Within ML-r2SCAN+rVV10, glassy AlSiHfON (20.5 at.% Al, 14.4 at.% Si, 5.2 at.% Hf, 39.5 at.% O and 20.4 at.% N) (remark: a learned potential made the glass) is found to have an elastic modulus (E) of 161 GPa.